Estimates for ideal, clean interfaces

| formula | functional | remark | result |
|---|---|---|---|
| trigonal Ho₂O₂Se(0001) covered by rhombohedral Sb₂Te₃(0001) | estimated r²SCAN+rVV10 | - | separation work 0.28 J/m² |
| tetragonal BaNb₄O₆(001) covered by P-Ti₃AlC(100) | estimated r²SCAN+rVV10 | - | separation work 3.63 J/m² |
| orthorhombic Sr₃GeO(100) covered by γ-Sr₂GeSe₄(010) | estimated r²SCAN+rVV10 | - | separation work 1.47 J/m² |
| B2 NdCd(110) covered by tetragonal YSi₂(001) | estimated r²SCAN+rVV10 | - | separation work 2 J/m² |
| rhombohedral YI₃(0001) covered by C15 PrPt₂(100) | estimated r²SCAN+rVV10 | this method failed a lab check: work of separation | separation work 0.63 J/m² |
| cubic LaAlO₃(110) covered by cubic RbI(100) | estimated r²SCAN+rVV10 | - | separation work 0.33 J/m² |
| orthorhombic Pd₃S(110) covered by hexagonal Nb₂GaC(101̄0) | estimated r²SCAN+rVV10 | - | separation work 2.61 J/m² |
| α-cristobalite-structured SiO₂(001) covered by Ce(001) | estimated r²SCAN+rVV10 | this method failed a lab check: a work of adhesion's change between two substrates | ideal work of separation (W_sep) 2.88 J/m² |
| cubic AlP(110) covered by B1 NdS(100) | estimated r²SCAN+rVV10 | this method failed a lab check: work of separation | separation work 0.89 J/m² |
| cubic Cu₃TaS₄(100) covered by antifluorite Ir₂P(100) | estimated r²SCAN+rVV10 | this method failed a lab check: work of separation | separation work 1.56 J/m² |
| R-3m Ti5Al2C3(0001) on Pm-3m ScPt(110) | estimated r²SCAN+rVV10 | - | separation work 3.42 J/m² |
| P63/mmc RhTe(10-11) on P63/mcm Hf5Ge3(0001) | estimated r²SCAN+rVV10 | - | separation work 3.4 J/m² |
| hexagonal CrSb(0001) covered by AlB2-type ThNi₂(0001) | estimated r²SCAN+rVV10 | - | separation work 4.42 J/m² |
| L12 NbRh₃(110) covered by hexagonal Ti(101̄1) | estimated r²SCAN+rVV10 | - | separation work 5.58 J/m² |
| VN(001) covered by Cr(110) | estimated r²SCAN+rVV10 | this method has passed no lab check, and failed one on pairs that react | ideal work of separation (W_sep) 3.18 J/m² |
| cubic InP(111)B covered by cubic Laves phase MgCu₂(111) | estimated r²SCAN+rVV10 | this method failed a lab check: work of separation | separation work 2.15 J/m² |
| Cu3Au-type NbIr₃(100) covered by oP₁₀-CrB₄(100) | estimated r²SCAN+rVV10 | - | separation work 5.67 J/m² |
| I4/mcm Ta5Ge3(110) on Fm-3m K2Te(110) | estimated r²SCAN+rVV10 | this method failed a lab check: work of separation | separation work 0.99 J/m² |
| cubic spinel ZnAl₂S₄(110) covered by full-Heusler Co₂MnAl(110) | estimated r²SCAN+rVV10 | this method failed a lab check: work of separation | separation work 1.42 J/m² |
| Pm-3m Ba3SnO(110) on Pm-3m Sr3BiN(110) | estimated r²SCAN+rVV10 | this method failed a lab check: work of separation | separation work 1.44 J/m² |
| cubic Mg₂Sn(111) covered by TiSi₂(001) (Cmcm) | estimated r²SCAN+rVV10 | this method failed a lab check: work of separation | separation work 0.95 J/m² |
| P6/mmm HfB2(0001) on Pnma SrCaSi(001) | estimated r²SCAN+rVV10 | this method failed a lab check: work of separation | separation work 2.21 J/m² |
| tetragonal ZnSnP₂(110) covered by Pu2C3-type Y₂C₃(110) | estimated r²SCAN+rVV10 | this method failed a lab check: work of separation | separation work 2.3 J/m² |
| Pm-3m Ti3InN(100) on Fm-3m ScSb(100) | estimated r²SCAN+rVV10 | - | separation work 3.07 J/m² |
| cubic NaCl(100) covered by cubic Co₂MnSi(111) | estimated r²SCAN+rVV10 | this method failed a lab check: work of separation | separation work 0.5 J/m² |
| hexagonal ScB₂(0001) covered by hexagonal Dy(101̄0) | estimated r²SCAN+rVV10 | - | separation work 4.32 J/m² |
| P63/mmc Os(0001) on R-3m Sr3P2O8(01-12) | estimated r²SCAN+rVV10 | this method failed a lab check: work of separation | separation work 0.93 J/m² |
| orthorhombic In₄Se₃(010) covered by trigonal CaMg₂As₂(101̄1) | estimated r²SCAN+rVV10 | - | separation work 0.37 J/m² |
| C2/m Ta2Te3(20-1) on Fm-3m KBr(100) | estimated r²SCAN+rVV10 | this method failed a lab check: work of separation | separation work 0.22 J/m² |
| tetragonal CuAu(101) covered by rhombohedral Ti₂O₃(112̄0) | estimated r²SCAN+rVV10 | - | separation work 1.75 J/m² |
| cubic ScAuSn(100) covered by hexagonal Be(101̄0) | estimated r²SCAN+rVV10 | this method failed a lab check: work of separation | separation work 2.2 J/m² |
| tetragonal Nb₃B₂(100) covered by hexagonal Zn(0001) | estimated r²SCAN+rVV10 | - | separation work 3.05 J/m² |